compound & theory & remark & elastic modulus [GPa] \\
\hline
non-crystalline Ti14.5Al12.4Hf6.4Zr2.1O64.6 & ML-r²SCAN+rVV10 & a learned potential made the glass & 142 \\
non-crystalline Si17.4B13.5P2.5La2.1O64.5 & ML-r²SCAN+rVV10 & a learned potential made the glass & 46.1 \\